Values estimated by a neural network.

compound	symmetry	system	theory	energy required to interchange two atoms on nearby lattice sites [eV]
Nb₃Al	Pm3̄n	Al_Nb + Nb_Al antisite pair, charge: 0	ML-DFT-r2SCAN	-0.07
SrZrO3	Pm-3m	Sr and Zr on each other's sites, charge: 0	ML-DFT-r2SCAN	4.35
ScZn	Pm3̄m	Sc_Zn + Zn_Sc antisite pair, charge: 0	ML-DFT-r2SCAN	2.17
ZnPdF₄	I4/mcm	Zn_Pd + Pd_Zn antisite pair, charge: 0	ML-DFT-r2SCAN	0.98
BaSrTb₄O₈	Pnma	O_Tb + Tb_O antisite pair, charge: 0	ML-DFT-r2SCAN	9.10
MgCu2O3	Cc	Mg and Cu on each other's sites, charge: 0	ML-DFT-r2SCAN	0.27
Hf₃NiAl₂N	Fd3̄m	Al_Ni + Ni_Al antisite pair, charge: 0	ML-DFT-r2SCAN	1.50
Ag₃Ge₇	Im3̄m	Ge_Ag + Ag_Ge antisite pair, charge: 0	ML-DFT-r2SCAN	0.53
TbScGe₂Sb₂	P3m1	Ge_Sb + Sb_Ge antisite pair, charge: 0	ML-DFT-r2SCAN	0.28
ZrMnGe₂	Immm	Mn_Ge + Ge_Mn antisite pair, charge: 0	ML-DFT-r2SCAN	1.90
SrSc2	P6/mmm	Sc and Sr on each other's sites, charge: 0	ML-DFT-r2SCAN	0.84
Ge₂H₆ClCuN₇	P1	Cl_N + N_Cl antisite pair, charge: 0	ML-r2SCAN+rVV10	2.36
Co₁₃Ge₃	Pm3̄m	Co_Ge + Ge_Co antisite pair, charge: 0	ML-DFT-r2SCAN	-0.02
KInO₂	R3̄m	In_K + K_In antisite pair, charge: 0	ML-DFT-r2SCAN	3.17
UCo₂Zn₂₀	Fd3̄m	Co_U + U_Co antisite pair, charge: 0	ML-DFT-r2SCAN	2.23
In₂GeF₆	P3̄m1	F_Ge + Ge_F antisite pair, charge: 0	ML-DFT-r2SCAN	5.88
Zr₃Ga₃C₅	P6₃/mmc	Ga_Zr + Zr_Ga antisite pair, charge: 0	ML-DFT-r2SCAN	3.55
Eu₂GeS₄	P2₁	Eu_Ge + Ge_Eu antisite pair, charge: 0	ML-r2SCAN+rVV10	3.24
Zr₂Nb₄Al₃Ag₁₂Ge₆	R3̄m	Al_Nb + Nb_Al antisite pair, charge: 0	ML-DFT-r2SCAN	1.44
GaAlP₂	Pm3̄m	P_Al + Al_P antisite pair, charge: 0	ML-DFT-r2SCAN	1.79
Ti₃PdZn₂	Pmmm	Pd_Ti + Ti_Pd antisite pair, charge: 0	ML-DFT-r2SCAN	0.70
PbCo2(BiO4)2	R-3	Bi and Co on each other's sites, charge: 0	ML-r2SCAN+U	2.08
CaAg₂WS₄	P1	Ca_Ag + Ag_Ca antisite pair, charge: 0	ML-r2SCAN+rVV10	0.98
Sr₃LaNi₂Mg₈	Amm2	La_Sr + Sr_La antisite pair, charge: 0	ML-DFT-r2SCAN	-0.03